Surrogate-model predictions

| crystal | space group | system | method | remark | result |
|---|---|---|---|---|---|
| 4H-SiC | - | Sn_C substitution paired with a H atom at an interstitial site | ML-predicted HSE06 | shallow levels aren't counted | ε(+2/+1) measured down from the conduction band edge 3.09 eV |
| HfO2 | Pca21 | complex of Si in place of one O atom and an Y atom occupying a Hf site | ML-HSE06 | shallow levels aren't counted | transition level below conduction band (+3/+1) 3.12 eV |
| fluorite CeO2 | - | Sc in place of one Ce atom paired with Ti substituting for Ce | ML-HSE06 | shallow levels aren't counted | transition level below conduction band (+1/0) 2.57 eV |
| corundum (Al2O3) | - | As at a site normally held by Al paired with a single Cu interstitial at nearest-neighbour distance | ML-estimated HSE06 | shallow levels aren't counted | +2/+1 transition level relative to the CBM (downward) 4.87 eV |
| rock-salt MgO | - | F in place of one O atom next to a Sr atom occupying a Mg site | surrogate HSE06 | shallow levels aren't counted | transition level below conduction band (0/-1) 0.17 eV |
| α-quartz SiO2 | P3221 | single P atom replacing O as a nearest neighbour of one K atom in place of a host Si atom | ML-HSE06 | shallow levels aren't counted | charge transition level (+2/+1) below the conduction band minimum 5.53 eV |
| monoclinic ZrO2 | #14 | zirconium-site niobium adjacent to vanadium at an interstitial site | surrogate HSE | shallow levels aren't counted | transition level ε(+/2+) measured down from the CBM 1.81 eV |
| bulk hexagonal BN | - | single Cu interstitial with Zr substituting for B as its nearest neighbour | surrogate HSE06 | shallow levels aren't counted | transition level below conduction band (-1/-2) 0.13 eV |
| cubic CaF2 | - | O-on-F substitution and Hf occupying one Ca site on neighbouring sites | ML-HSE06 | shallow levels aren't counted | energy of the +1/0 transition below the conduction band bottom 1.32 eV |
| wurtzite BeO | - | C_O-In_Be complex | ML-predicted HSE06 | shallow levels aren't counted | energy of the +2/+1 transition below the conduction band bottom 7.41 eV |
| bulk 2H-MoS2 | - | Al_Mo-As_S pair | ML-predicted HSE06 | shallow levels aren't counted | -1/-2 thermodynamic level below the CBM 0.66 eV |
| bixbyite Sc2O3 | - | B on Sc's site next to a vacancy of O | estimated HSE06 | shallow levels aren't counted | depth of the +2/+1 level below the CBM 1.75 eV |
| zircon, ZrSiO4 | - | C_Zr-V_Zr pair | ML-predicted HSE06 | shallow levels aren't counted | ε(-4/-6) measured down from the conduction band edge 0.59 eV |
| β-Ga2O3 | - | As_O-Fe_Ga complex | ML-HSE06 | shallow levels aren't counted | charge transition level (+5/+4) below the conduction band minimum 3.33 eV |
| 2H-WSe2 | P63/mmc | B on W's site next to O on Se's site | ML-HSE06 | shallow levels aren't counted | transition level below conduction band (-1/-2) 0.8 eV |
| hexagonal La2O3 | P-3m1 | N atom occupying an O site beside Mn at a La site | ML-predicted HSE06 | shallow levels aren't counted | charge transition level (+6/+5) below the conduction band minimum 4.67 eV |